Estimated by a model fitted to DFT

3C-carborundum [F4̄3m], beryllium substitutional on silicon neighboring an arsenic substitutional on silicon by estimated HSE06 -> binding energy (positive if they attract) (As_Si(+1) + Be_Si(-2) → As_Si–Be_Si(-1)) 0.95 eV
monoclinic HfO2 [P21/c], O on Hf's site next to a vacancy of O by ML-predicted HSE06 (remark: shallow levels aren't counted) -> transition level below conduction band (+3/+2) 4.79 eV